Machine-learning estimates for real and hypothetical materials (not calculations).

With ML-DFT-r2SCAN, we obtain for H2Ba3V2O7Br4 [C2/m] a hole effective mass m_h* of 4 mₑ. Calculations on monoclinic Cs6BrCl5 [C2/m, monoclinic] with ML-r2SCAN+rVV10 yield a hole effective mass m_h* of 6 mₑ. With ML-DFT-r2SCAN, we obtain for triclinic CsBaHf6N9 [P1, triclinic] a hole effective mass m_h* of 2.1 mₑ. Calculations on orthorhombic Sr7Ga2P2O7 [Ima2, orthorhombic] with ML-DFT-r2SCAN yield a hole effective mass m_h* of 0.9 mₑ. With ML-DFT-r2SCAN, we obtain for CaBi2TiO6 [R3] a hole effective mass m_h* of 5 mₑ. With ML-DFT-r2SCAN, we obtain for Cs2Rb4SnGe2F18 [Pmn21] a hole effective mass m_h* of 29 mₑ. With ML-r2SCAN+U, we obtain for orthorhombic RbBa2NpO5 [Immm, orthorhombic] a hole effective mass m_h* of 14 mₑ. With ML-DFT-r2SCAN, we obtain for monoclinic Sr3LaV3O12 [Cm, monoclinic] a hole effective mass m_h* of 7 mₑ. Calculations on monoclinic indium telluride chloride [P21/c, monoclinic] with ML-r2SCAN+rVV10 yield a hole effective mass m_h* of 1.1 mₑ. With ML-r2SCAN+rVV10, we obtain for Tl7SnH7Se7S28 [P-1] a hole effective mass m_h* of 3 mₑ. With ML-DFT-r2SCAN, we obtain for triclinic ordered Na0.5Li0.5GdPoTe [P-1, triclinic] a hole effective mass m_h* of 0.6 mₑ. With ML-r2SCAN+rVV10, we obtain for orthorhombic ordered FrI0.25Br0.75 [Cmmm, orthorhombic] a hole effective mass m_h* of 4 mₑ.